PdF4(100)/CuGaSe2(101) heterostructure; ML-r2SCAN+rVV10 with HSE06 band edges; valence offset (film less substrate) -1.51 eV
MgSiAs2(001)/CuInS2(110) heterostructure; ML-r2SCAN+rVV10 with HSE06 band edges; valence offset (film less substrate) 0.22 eV
Fm-3m SrO(100) on P41212 TeO2(110); ML-r2SCAN+rVV10 with HSE06 band edges; valence offset (film less substrate) 0.15 eV
SrMnO3(100)/LiBr(110) heterostructure, coincidence cell 2; ML-r2SCAN+rVV10 with HSE06 band edges; valence offset (film less substrate) -0.61 eV
P63/mmc MoSe2(0001) on Cmc21 Mg2PN3(100); ML-r2SCAN+rVV10 with HSE06 band edges; valence offset (film less substrate) -0.25 eV
cubic GeTe(110)/KF(100) heterostructure, coincidence cell 2; ML-r2SCAN+rVV10 with HSE06 band edges; valence offset (film less substrate) 3.54 eV
P42/mnm SnO2(100) on I41/amd YVO4(100); ML-r2SCAN+rVV10 with HSE06 band edges; valence offset (film less substrate) 0.10 eV
BiOCl(001)/Ge(110) heterostructure, coincidence cell 4; ML-r2SCAN+rVV10 with HSE06 band edges; valence offset (film less substrate) -3.51 eV